Estimated by a model fitted to DFT

| Compound | Symmetry | System | Functional | Remark | Result |
|---|---|---|---|---|---|
| hexagonal GeO2 | - | Mn_i defect as a nearest neighbour of an interstitial Co atom | surrogate HSE06 | - | binding energy with pair and constituents neutral 1.71 eV |
| diamond cubic Si | Fd-3m | interstitial Cu with the Na interstitial as its nearest neighbour | ML-estimated HSE06 | - | binding energy (positive if they attract) (Cu_i(+1) + Na_i(+1) → Cu_i–Na_i(+2)) -0.23 eV |
| monoclinic ZrO2 | P21/c | P_Zr substitution paired with an Y_Zr substitution | surrogate HSE06 | - | neutral complex dissociation energy 4.43 eV |
| HfO2 | Pca21 | Si on Hf's site next to interstitial vanadium (V, which isn't a vacancy) | ML-HSE | shallow levels aren't counted | transition level above valence band (+1/0) 4.19 eV |
| α-quartz SiO2 | - | Fe occupying one Si site with a vacant Si site as its nearest neighbour | ML-estimated HSE06 | - | binding energy (positive if they attract) (between neutral defects) 1.69 eV |
| orthorhombic Si2N2O | - | Mn_Si substitutional defect and Li on the Si sublattice side by side | surrogate HSE06 | shallow levels aren't counted | energy of the -3/-4 transition above the valence band top 4.75 eV |
| monoclinic Ga2O3 | - | one Ag atom in place of a host Ga atom and an extra Cr atom between lattice sites on neighbouring sites | ML-HSE06 | - | charge-neutral pair binding energy 5.49 eV |
| diamond-cubic Ge | Fd-3m | Li_i-N_i complex | ML-HSE06 | - | binding energy (positive if they attract) (Fermi level at the valence band's top) 0.32 eV |
| GaAs | F-43m | Zr migration by the interstitial mechanism, zinc-blende, charge 0 | ML-r2SCAN | - | migration enthalpy 1.68 eV |
| rutile SnO2 | P42/mnm | C on O's site next to Cu on Sn's site | ML-HSE06 | shallow levels aren't counted | transition level below conduction band (+1/-1) 0.45 eV |
| zinc-blende InP | - | interstitial C next to interstitial Cu | ML-estimated HSE06 | shallow levels aren't counted | (+3/+2) level measured from the valence band maximum 0.15 eV |
| 4H-SiC | - | As on Si's site next to interstitial Co | surrogate HSE06 | shallow levels aren't counted | +2/+1 thermodynamic level (from VBM) 1.86 eV |
| bulk 2H-MoS2 | - | nearest-neighbor pair of a N_S substitution and Ba in place of one Mo atom | ML-predicted HSE06 | shallow levels aren't counted | transition level above valence band (-2/-3) 1.42 eV |
| wurtzite GaN | - | Ge on Ga's site next to interstitial Li | ML-estimated HSE06 | shallow levels aren't counted | CBM-referenced depth of ε(+2/0) 0.01 eV |
| zinc-blende ZnTe | - | Al_Zn-Cl_i pair | ML-HSE06 | shallow levels aren't counted | +2/0 ionization level above the VBM 0.16 eV |
| rutile TiO2 | - | Ge_int(0) | surrogate HSE06 | - | energy barrier for diffusion (excluding formation) 0.84 eV |
| hexagonal La2O3 | - | nearest-neighbour pair of O at an interstitial site and one Nb atom in place of a host La atom | estimated HSE06 | shallow levels aren't counted | thermodynamic charge transition level (0/-1) from the valence band 3.95 eV |
| SiGe, ordered as zinc blende (the real alloy is random) | - | Ni atom at an interstitial site beside B substituting for Ge | surrogate HSE06 | - | binding energy in the neutral charge state 0.59 eV |
| β-Si3N4 | - | Be atom occupying a Si site next to a Zr_Si substitution | surrogate HSE06 | - | binding energy (positive if they attract) (Be_Si(-1) + Zr_Si(0) → Be_Si–Zr_Si(-1)) 0.4 eV |
| Al2O3 | R-3c | +4 state of Ru on interstitial sites, corundum | ML-r2SCAN | - | long-range migration barrier 4.59 eV |
| bixbyite In2O3 | - | C_O-K_i pair | ML-estimated HSE06 | - | fixed-charge binding energy for C_O(+2) + K_i(+1) + 3 e⁻ → C_O–K_i(0) 0.07 eV |
| periclase (MgO) | - | Cu_i-H_i pair | ML-estimated HSE06 | - | defect-pair binding energy for Cu_i(+1) + H_i(+1) → Cu_i–H_i(+2) -0.03 eV |
| litharge-type SnO | - | diffusing Ti interstitials in charge state +4 | estimated r2SCAN | - | hopping barrier for long-range diffusion 1.15 eV |
| cubic Sc2O3 | Ia-3 | complex of a Ga atom occupying an O site and Si replacing a Sc atom | estimated HSE06 | shallow levels aren't counted | CBM-referenced depth of ε(-2/-3) 0.08 eV |